Rough figures, taken from calculations and perturbed at random.

What does approximate HSE06 give for the highest TS energy among impurity hops of vacancy-mediated tellurium diffusion on the arsenic sublattice in AlAs (neutral charge state)? 1.9 eV.
The approximate r²SCAN data give the E_b(sol–vac) (attraction positive) for vacancy-mediated rhenium diffusion on the aluminum sublattice in Al (remark: The lowest form has the vacancy as far from the guest as the definition allows, so they may repel, and be kept together only by the definition) as 0.1 eV.
Using approximate r²SCAN, we find that the vacancy formation energy for vacancy-mediated aluminum diffusion on the silver sublattice in Ag is 1.21 eV.
What does approximate HSE06 give for the metastable acceptor level (0/-1) above E_v of the (Al_Si + Al_Si) complex in zircon-type HfSiO₄? about 1.3 eV.
The approximate HSE06 number for the relative energy when substituting for As in the first GaAs atomic layer (main interface site = 0) of Te replacing As or P at the interface of In₀.₅Ga₀.₅P grown on GaAs(001) (incorporated dose: 1.56x10^14 at/cm2) is 0.03 eV.
If you need the segregation energy E_seg from the Si₀.₅Ge₀.₅ interior for substitutional As on Ge or Si sites at the Si₀.₅Ge₀.₅/Ge(001) interface (incorporated dose: 0.78x10^14 at/cm2) (remark: the alloy is an ordered stand-in), approximate r²SCAN gives 0.07 eV.
The approximate HSE06 result for the highest TS energy among impurity hops of As migration by the vacancy mechanism in BN (P63/mmc, hexagonal, on N's site, paired with a vacancy of N, charge +1) is 3.75 eV.
Here the Φ_Bn shift for P_Si at the a-Ti₀.₅₀Si₀.₅₀/Si contact (plane 4, site 1, 4 Si neighbours, sample 14) is given by approximate HSE06 + spin-orbit coupling as about -0.5 eV.
Using approximate r²SCAN, we find that the metastable double donor level (+2/+1) above E_v for the (Y_Al + C_N) complex in AlN is -0.3 eV.
Based on approximate r²SCAN, the highest TS energy among impurity hops for vacancy-mediated fluorine diffusion on the oxygen sublattice in rutile GeO₂ (1+ charge state) is estimated at about 3.66 eV.
Approximate HSE06 puts the highest TS energy among impurity hops for C migration by the vacancy mechanism in Al2O3 (R-3c, corundum, on O's site, paired with a vacancy of O, charge -2) (remark: At the highest saddle the closed shell isn't the lowest electronic state) at about 3.3 eV.
For the In₀.₄₃₇₅Ga₀.₅₆₂₅As₀.₀₆₂₅P₀.₉₃₇₅–GaAs₀.₈₁₂₅P₀.₁₈₇₅ heterointerface on a (001) GaP₀.₉₃₇₅Sb₀.₀₆₂₅ substrate, the barrier height for holes going from In₀.₄₃₇₅Ga₀.₅₆₂₅As₀.₀₆₂₅P₀.₉₃₇₅ to GaAs₀.₈₁₂₅P₀.₁₈₇₅ at the approximate HSE06 + spin-orbit coupling level of theory is -0.28 eV.
Estimated barrier height for holes going from Zn₀.₂₅Mg₀.₇₅S to Zn₀.₉₃₇₅Cd₀.₀₆₂₅S₀.₄₃₇₅Se₀.₅₆₂₅ for the Zn₀.₂₅Mg₀.₇₅S–Zn₀.₉₃₇₅Cd₀.₀₆₂₅S₀.₄₃₇₅Se₀.₅₆₂₅ heterointerface on a (001) Zn₀.₂₅Mg₀.₇₅S substrate (approximate HSE06 + spin-orbit coupling): -1.20 eV.
If you need the metastable triple acceptor level (-2/-3) below E_c for the (V_Ge + Hf_Ge) complex in α-quartz GeO₂ (remark: Hf_Ge–v_Ge(-2) can rearrange into a lower defect), approximate HSE06 gives 0.1 eV.
Note on the (Y_Ca + O_F) complex in CaF₂ (Fm3̄m) (remark: the host may rearrange around O_F–Y_Ca(+2); the host may rearrange around O_F(+1)): binding energy E_b (positive = bound) for O_F⁺¹ + Y_Ca⁺¹ ⇌ (O_F-Y_Ca)⁺² with approximate PBE0 is about -0.5 eV.
The barrier height for electrons going from PtTeS to MoTeS that approximate r²SCAN+rVV10 with HSE06 band edges assigns to the MoTeS/PtTeS vdW heterojunction is about 0.39 eV.
Entry for TiSi on Si(111) (remark: this method failed its lab check): approximate r²SCAN with HSE06 band edges Schottky barrier to the conduction band = about 0.84 eV.
Turning to vacancy-mediated aluminum diffusion on the tantalum sublattice in bcc Ta, the approximate r²SCAN Q_d amounts to 3.82 eV.
